Calculated results with some random noise added

We ran approximate HSE06 on the 1NN complex of La substituting for Hf with one Cu atom in an interstitial position in monoclinic HfO2 and found that its defect-pair binding energy for La_Hf(-1) + Cu_i(-1) → La_Hf–Cu_i(-2) is -0.34 eV.